Estimates for ideal, clean interfaces

ML-estimated r²SCAN+rVV10 predicts that Fd-3m YIr2(110) on Fd-3m C(110) (remark: this method failed a lab check: work of separation) has a separation work of 4.3 J m-2.
ML-estimated r²SCAN+rVV10 gives W(100) [Im-3m] grown on Nb2B3(010) [Cmcm] a separation work of 7.6 J m-2.
ML-estimated r²SCAN+rVV10 predicts that Pt(001) on V2O5(001) (shcherbinaite structure) (remark: this method failed a lab check: a work of adhesion's change between two substrates) has an ideal work of separation (W_sep) of 0.8 J m-2.
ML-estimated r²SCAN+rVV10 gives Sr2TiO4(001) [I4/mmm] grown on CaGeN2(001) [I-42d] a separation work of 1.8 J m-2.
ML-estimated r²SCAN+rVV10 gives P63/mmc Zr(10-10) on R-3m MoB2(10-11) a separation work of 5.1 J m-2.
ML-estimated r²SCAN+rVV10 predicts that Fm-3m Au(111) on Fm-3m SnF3(100) (remark: this method failed a lab check: work of separation) has a separation work of 0.3 J m-2.
ML-estimated r²SCAN+rVV10 predicts that P6/mmm TiB2(0001) on P-6m2 NbN(10-10) has a separation work of 5.3 J m-2.
ML-estimated r²SCAN+rVV10 gives Pm-3m Ni3Si(111) on P63/mmc SrCuAs(0001) (remark: this method failed a lab check: work of separation) a separation work of 1.3 J m-2.
ML-estimated r²SCAN+rVV10 gives P63/mmc Mo2GaC(10-12) on Pm-3m HoHg(110) a separation work of 2.8 J m-2.
ML-estimated r²SCAN+rVV10 predicts that Pm-3m TiRe(111) on R3m GeTe(11-20) (remark: this method failed a lab check: work of separation) has a separation work of 3.3 J m-2.
ML-estimated r²SCAN+rVV10 predicts that I4/mcm V5Si3(100) on Pm-3m Ti3AlN(100) has a separation work of 3.6 J m-2.
ML-estimated r²SCAN+rVV10 gives SiO2(001) [P4_12_12] grown on BeS(100) [F-43m] a separation work of 3 J m-2.
ML-estimated r²SCAN+rVV10 predicts that Ru7B3(0001) [P6_3mc] grown on C(111) [Fd-3m] (remark: this method failed a lab check: work of separation) has a separation work of 6 J m-2.
ML-estimated r²SCAN+rVV10 gives MoB2(01-12) [R-3m] grown on V(110) [Im-3m] a separation work of 5.5 J m-2.
ML-estimated r²SCAN+rVV10 gives P42/mmc PtS(100) on P63/mmc SrIn2P2(0001) a separation work of 2.2 J m-2.
ML-estimated r²SCAN+rVV10 gives TiC(100) [Fm-3m] grown on Zn2SnO4(001) [Imma] [spinel (100)] (remark: this method failed a lab check: work of separation) a separation work of 2.5 J m-2.